Values estimated by a neural network (not first-principles results).

* ordered BeTe0.75Se0.25 (P-4m2), B_Te center: ML-r²SCAN with HSE06 band edges (remark: further charges may be stable) acceptor ionization energy (0/-1) 0.3 eV